Surrogate-model predictions

| formula | theory | remark | work of separation W<sub>sep</sub> [J/m2] |
|---|---|---|---|
| film of P4/mmm Ba<sub>2</sub>Nb<sub>5</sub>O<sub>9</sub> (001) on Fm-3m SrF<sub>2</sub> (110) | estimated r2SCAN+rVV10 | this method failed a lab check: work of separation | 0.93 |
| film of Pmmn Cu<sub>3</sub>Al (021) on Fm-3m NdS (100) | estimated r2SCAN+rVV10 | - | 1.74 |
| film of P4/nmm LaCuOS (001) on Fd-3m Si (111) | estimated r2SCAN+rVV10 | - | 1.98 |
| Cmcm NiB(111) on Pm-3m ThTe(110) | estimated r2SCAN+rVV10 | - | 2.47 |
| I-42d MgSiAs2(001) on Ibam SiSe2(010) | estimated r2SCAN+rVV10 | - | 0.32 |
| Fm-3m Pb(110) on Fm-3m YN(100) | estimated r2SCAN+rVV10 | this method failed a lab check: work of separation | 0.85 |
| film of C2/m HgCdO<sub>2</sub> (100) on Fm-3m Cs<sub>2</sub>GeF<sub>6</sub> (111) | estimated r2SCAN+rVV10 | - | 0.26 |
| CoAl (110) bonded to thortveitite-type Y<sub>2</sub>Si<sub>2</sub>O<sub>7</sub> (110) | estimated r2SCAN+rVV10 | this method failed a lab check: a work of adhesion's change between two substrates | 1.03 |
| Au (111) bonded to anti-anatase-type Mo<sub>2</sub>N (100) | estimated r2SCAN+rVV10 | this method has passed no lab check, and failed one on pairs that react | 2.65 |
| film of Fd-3m LiZn (111) on P4<sub>3</sub>2<sub>1</sub>2 ZnP<sub>2</sub> (001) | estimated r2SCAN+rVV10 | this method failed a lab check: work of separation | 1.2 |
| film of P4/mmm MnPt (001) on P6<sub>3</sub>/mmc MoSe<sub>2</sub> (0001) | estimated r2SCAN+rVV10 | this method failed a lab check: work of separation | 1.22 |
| film of Pm-3m Cu<sub>3</sub>Au (110) on Pna2<sub>1</sub> MgGeN<sub>2</sub> (010) | estimated r2SCAN+rVV10 | this method failed a lab check: work of separation | 1.79 |